Machine-learning estimates, not calculations

Be on Zr's site next to Ti on Zr's site in monoclinic ZrO2 [P21/c] was studied in ML-predicted HSE06 (remark: shallow levels aren't counted), where its transition level above valence band (-2/-3) equals 4.17 eV.
Be_i diffusion in ZnS [F-43m] (zinc-blende, doubly positive) was studied in estimated r2SCAN, where its migration barrier equals 0.8 eV.
The S_O-Al_Sn associate in alpha-SnO was studied in surrogate HSE06, where its binding energy (positive if they attract) (between neutral defects) equals 0.15 eV.
Within ML-predicted HSE06, the Co_i-Ti_Ga associate in GaP (remark: shallow levels aren't counted) is found to have a transition level above valence band (+2/+1) of 0.48 eV.
W on Y's site next to interstitial O in cubic Y2O3 [Ia-3] was studied in estimated HSE06 (remark: shallow levels aren't counted), where its transition level above valence band (-1/-2) equals 4.95 eV.
The Sc_Mo-Li_Mo associate in molybdenite (MoS2) [P63/mmc] was studied in ML-estimated HSE06, where its binding energy (positive if they attract) (Fermi level at mid-gap) equals 0.35 eV.
Within ML-estimated HSE06, the v_Zn-Y_Zn associate in ZnSe (remark: shallow levels aren't counted) is found to have a transition level above valence band (+1/0) of 0.35 eV.
Within ML-HSE06, the Na_i-Sc_Si associate in beta-Si3N4 is found to have a binding energy (positive if they attract) (Sc_Si(0) + Na_i(+1) → Sc_Si–Na_i(+1)) of 0.45 eV.